{"formula": "monoclinic Tl2Si2O7", "sg": "P2_1/c, no. 14", "xc": "ML-r2SCAN meta-GGA", "hole effective mass [m₀]": 3.2}
{"formula": "tetragonal cadmium diarsenide", "sg": "I4_122, no. 98", "case": "carbon on the arsenic site", "xc": "ML-r²SCAN with HSE06 band edges", "remark": "further charges may be stable", "charge-state transition level (0/1-) referenced to the VBM [eV]": 0.2}
{"formula": "FeNi8", "sg": "I4/mmm", "case": "(101) surface", "xc": "ML-r2SCAN meta-GGA", "work function Φ [eV]": 4.5}
{"formula": "orthorhombic Ca2MgAs2", "sg": "Cmc2_1, no. 36", "case": "thulium on the calcium site", "xc": "ML-HSE06 hybrid DFT", "remark": "further charges may be stable; 4f levels left out", "charge-state transition level (1+/0) referenced to the VBM [eV]": 1.9}
{"formula": "orthorhombic Rh3Si16", "sg": "Ccce, no. 68", "xc": "ML-r2SCAN meta-GGA", "predicted VBM–CBM gap [eV]": 0.0}
{"formula": "amorphous Co70Ti17Hf13 oxide", "xc": "ML-r2SCAN meta-GGA", "remark": "a learned potential made the glass", "static k value": 17}
{"formula": "Ca4ScGa2AlO10", "sg": "P21/c", "xc": "ML-HSE06 hybrid DFT", "electronic contribution to the dielectric constant": 3.4}
{"formula": "Pd4Zn", "sg": "R-3m", "xc": "ML-r2SCAN meta-GGA", "predicted VBM–CBM gap [eV]": 0.0}